VW3 (space group No. 223) was studied in ML-DFT (r2SCAN), where its estimated band gap equals 0.00 eV.

Within ML-DFT (r2SCAN), Ca2Ni3GaSb4 (space group No. 115) is found to have an estimated band gap of 0.00 eV.